Neural-network predictions for real and hypothetical materials.

Gd₂W₂MoO₁₂ (P2₁2₁2₁)
functional: ML-HSE06
remark: without LO-TO splitting
highest optical phonon frequency at Γ: 1043 cm-1

CsBeScTe₃ (Cmcm)
functional: ML-r2SCAN+rVV10
ΔH_f: -1.16 eV/atom

Rb₂U₂O₇(201̄) (C2/m), from the bulk band edges
functional: ML-r²SCAN
ionisation energy: 5.28 eV

Cu2CdSnS4 (I-4), (110) surface
functional: ML-r²SCAN
E_surf: 0.56 J m-2

MgCl₂(0001) on In₂Si₂O₇(110)
functional: ML-r2SCAN+rVV10
remark: this method failed a lab check
work of separation: 0.24 J m-2

CaThBr₆ (Pmma), T = 300 K
functional: ML-r2SCAN+rVV10
phonon thermal conductivity of the isotopically pure crystal: 0.93 W/(m·K)

Si0.8125Ge0.1875/Si on Zn0.1875Mg0.8125S(110)
functional: ML-HSE06 with spin–orbit coupling
remark: this method failed a lab check
CBO (second layer − the first layer): -0.08 eV

Re (P63/mmc), dilute Pd solute
functional: ML-r²SCAN
enthalpy of solution from the pure element: 0.30 eV

Tl₂InTeOs (Pnma)
functional: ML-r2SCAN+rVV10
modulus of elasticity in shear: 19.0 GPa

amorphous Si41Co40La19 oxide
functional: ML-r²SCAN
remark: a learned potential made the glass
static relative permittivity: 11.1

Ag₃HgBr₃(101̄) (C2/m)
functional: ML-r2SCAN+rVV10
E_surf: 0.22 J m-2

IrPt8 (I4/mmm), Ir migration by the vacancy mechanism, path: the easiest
functional: ML-r2SCAN on a learned potential's paths
diffusion barrier: 2.22 eV